Estimated by a model fitted to DFT

At the ML-estimated HSE06 level, vacancy-mediated bismuth diffusion in SiC (space group F-43m) (3C, on Si's site, paired with a vacancy of Si, charge +1) shows a diffusion barrier of 7.03 eV.